Surrogate-model predictions

orthorhombic Pd3Te2 (021)/orthorhombic MoP2 (010) interface by ML-estimated r2SCAN+rVV10 -> ideal work of separation 1.73 J m⁻²
R-3m Bi2Te2S(0001) on I222 Ag2BaSnSe4(010) by ML-estimated r2SCAN+rVV10 -> ideal work of separation 0.25 J m⁻²
tetragonal Pd4Se (100)/orthorhombic ScGe2 (001) interface by ML-estimated r2SCAN+rVV10 -> ideal work of separation 3.61 J m⁻²
P6/mmm Li3N(10-10) on Pnma MoO3(100) by ML-estimated r2SCAN+rVV10 -> ideal work of separation 1.49 J m⁻²